Task: estimate the ML-r²SCAN result for Ni₂ZrAs₂ (space group I4/mmm, no. 139).
Answer: E_f -0.56 eV per atom

Q: What does ML-r²SCAN give for GaCo₄Th (space group Cccm, no. 66)?
A: The E_f is -0.18 eV per atom.

Task: estimate the ML-r2SCAN+rVV10 result for glassy C₅₀N₅₀ (at.%, mass density 1.579 g cm⁻³) (remark: a learned potential made the glass).
Answer: energy of formation ΔEf 0.11 eV per atom

Task: estimate the ML-r²SCAN result for Yb3Si5 on c-BN(110).
Answer: interfacial energy γ 3.41 J/m²

Q: What does ML-r²SCAN give for crystalline MoTiN2 on amorphous SiO2 (remark: a learned potential made the glass; this method failed a lab check)?
A: The metal gate effective work function is 3.60 eV.

Task: estimate the ML-r2SCAN+rVV10 result for InCa₃Na₃Sb₄ (space group P6₃mc, no. 186) (T = 300 K).
Answer: lattice thermal conductivity κ_pure of isotopically pure material 0.76 W m⁻¹ K⁻¹

Task: estimate the ML-r2SCAN+rVV10 with HSE06 band edges result for Rh(001) on a berlinite-structured GaPO₄(011̄2) substrate.
Answer: electron Schottky barrier 2.71 eV

Q: What does ML-r²SCAN give for a (001) slab of AlCd₂AgS₄ (space group P4̄2₁m, no. 113)?
A: The γ_surf is 0.46 J/m².